Learned estimates of DFT results for known or invented materials

At the ML-r²SCAN+rVV10 level, P-3m1 SnS2(0001) on P42/mnm MgSb2O6(100) (remark: this method failed a lab check) shows a work of separation of 0.21 J/m².

At the ML-r²SCAN+rVV10 level, a film of YRh$_2$ (110) on HfSiO$_4$ (101) (remark: this method failed a lab check) shows a work of separation of 2.29 J/m².

According to ML-r²SCAN+rVV10, a film of cubic ZnS (111)B on Li$_3$PO$_4$ (101) (remark: this method failed a lab check) has a work of separation of 0.84 J/m².

According to ML-r²SCAN+rVV10, a film of AgGaS$_2$ (101) on Mg$_3$Nb$_6$O$_{11}$ (01-12) (remark: this method failed a lab check) has a work of separation of 1.46 J/m².

At the ML-r²SCAN+rVV10 level, a film of Th$_3$N$_4$ (0001) on AuZn (111) (remark: this method failed a lab check) shows a work of separation of 1.60 J/m².

According to ML-r²SCAN+rVV10, a film of CuMnAs (001) on Sr$_2$Ta$_2$O$_7$ (010) (remark: this method failed a lab check) has a work of separation of 0.98 J/m².

According to ML-r²SCAN+rVV10, a film of ScNi$_2$ (100) on tetragonal ZrO$_2$ (100) (remark: this method failed a lab check) has a work of separation of 2.30 J/m².

At the ML-r²SCAN+rVV10 level, a film of LiZnN (100) on Cu (111) (remark: this method failed a lab check) shows a work of separation of 2.22 J/m².